Estimates, from a fitted model

ML-estimated bulk modulus K [GPa]:
Au2S3 (Fdd2) is 29
Li8Ca2MnRuO10 is 100
ZrHfO is 180
BeCr2S4 is 100
GeO (P63/mmc) is 33
MnCoTe (Fm-3m) is 90
PdCoSe2 is 100
CdSnSb2 is 48
Dy2GeH10 is 59
HfMnSb is 100
Fe(IO3)2 is 42
Br2FSb2 is 21
AsHS2 is 12
HO3 is 8
cobalt metaborate is 200
Na3LuP2O8 (P-3) is 70